Values estimated by a neural network for possibly hypothetical materials (not simulated directly):

ML-DFT (r2SCAN) run on Gd3PdO6 in P-1, neutral Pd vacancy, Pd-rich finished: ΔEf = 3.34 eV
ML-DFT (r2SCAN) run on SmAuSb2 in P4/nmm, neutral antimony vacancy defect (VSb), Sb-rich chemical potentials finished: ΔEf = 0.77 eV
ML-DFT (r2SCAN) run on Nb4CoGa in Pm, neutral niobium vacancy defect (VNb), Nb-rich chemical potentials finished: ΔEf = 2.44 eV
ML-r2SCANh run on CuCd2AlTe4 in I-4, neutral tellurium vacancy defect (VTe), Te-rich chemical potentials finished: ΔEf = 2.91 eV
ML-DFT (r2SCAN) run on MnInO(AsO4) in P-1, neutral oxygen vacancy defect (VO), O-rich chemical potentials finished: ΔEf = 2.36 eV
ML-DFT (r2SCAN) run on MgAl2SiO6 in P21/c, neutral oxygen vacancy defect (VO), O-rich chemical potentials finished: ΔEf = 6.64 eV
ML-DFT (r2SCAN) run on Lu8O11 in P-1, neutral lutetium vacancy defect (VLu), Lu-rich chemical potentials finished: ΔEf = 3.14 eV
ML-DFT (r2SCAN) run on LiNbZn12CuBi in Cm, neutral Cu vacancy, Cu-rich finished: ΔEf = 0.61 eV
ML-DFT (r2SCAN) run on CuIn2F8 in P21/c, neutral In vacancy, In-rich finished: ΔEf = 10.57 eV
ML-r2SCAN+rVV10 run on In2TeO2 in I41md, neutral tellurium vacancy defect (VTe), Te-rich chemical potentials finished: ΔEf = 1.83 eV
ML-DFT (r2SCAN) run on AmCrSi2 in Cmcm, neutral americium vacancy defect (VAm), Am-rich chemical potentials finished: ΔEf = 3.24 eV
ML-DFT (r2SCAN) run on Rb2Au3Pb in C2/m, neutral lead vacancy defect (VPb), Pb-rich chemical potentials finished: ΔEf = 1.10 eV
ML-DFT (r2SCAN) run on KRbCdPoS6 in Cmc21, neutral sulfur vacancy defect (VS), S-rich chemical potentials finished: ΔEf = 0.37 eV
ML-DFT (r2SCAN) run on La2AlNi3BPt3 in P21/c, neutral Pt vacancy, Pt-rich finished: ΔEf = 2.26 eV
ML-DFT (r2SCAN) run on Mg3InGa3 in C2/m, neutral indium vacancy defect (VIn), In-rich chemical potentials finished: ΔEf = 0.64 eV
ML-DFT (r2SCAN) run on BaV4Zn2CuO14 in P-1, neutral Cu vacancy, Cu-rich finished: ΔEf = 3.66 eV